Read every value below as a machine-learned estimate of what the stated method would give, not as a calculation or measurement. Some random noise has been added.

The ML-HSE06 number for the binding energy (positive if they attract) (between neutral defects) of the Mg_Ga–Au_Ga center in GaP is 0.6 eV.
This section concerns sulfur at an interstitial site at the SiGe(001) face beneath a layer of YCu2 (remark: an idealized interface), whose interfacial dopant segregation energy in ML-r2SCAN is -5.4 eV.
For CuZn(110) on Sr2TiO4(001) with hydrogen at 1/4 monolayer coverage where the two meet (remark: this method failed a lab check: a work of adhesion's change between two substrates), we find the ML-r²SCAN+rVV10 impurity-modified work of separation to be 0.99 J/m².
The incremental binding energy (separate cluster and interstitial minus the combined complex, all neutral) for nickel at an interstitial site trapped by a dopant-vacancy complex of composition S2V in diamond-cubic Ge, according to ML-HSE06, is 2.71 eV.
Going by ML-HSE06, the trap binding energy (last interstitial only, all species neutral, positive if trapped) for the defect in Si made by adding chlorine at an interstitial site to a cluster of four Zn substituted next to a vacancy should be about 5.3 eV.
The ML-r2SCAN data give the dopant segregation energy for the B_i defect at the LaGe (relaxed from COD 7222537)/SiGe(001) interface (remark: an idealized interface) as about -3.41 eV.
Applied to one boron atom in an interstitial position where Hf2Au (relaxed from COD 1510176) meets SiGe(110) (remark: an idealized interface), ML-r2SCAN gives the best-site segregation energy (interface minus semiconductor interior) as about -4.4 eV.
As for the Si_{O}–Re_{Hf} complex in m-HfO₂, the binding energy E_b (isolated defects minus complex) for neutral defects with ML-HSE06 comes out at 1.74 eV.
Going by ML-r2SCAN, the segregation energy (dopant energy at the best interface site minus that inside the semiconductor) for interstitial hydrogen at an interface site in the Re (hcp)/Si(111) stack (remark: an idealized interface) should be -1.5 eV.
The binding energy of the complex (neutral pair from neutral constituents, energy released on pairing) obtained with ML-HSE06 for bromine replacing germanium paired with fluorine replacing germanium in zinc blende Si0.5Ge0.5 (chemically ordered alloy) is 2.7 eV.
The ML-HSE06 functional places the complex binding energy (neutral defects, positive = bound) for a N–Sc defect pair (N_S–Sc_i) in tungstenite (tungsten disulfide) (P63/mmc) at 2.86 eV.
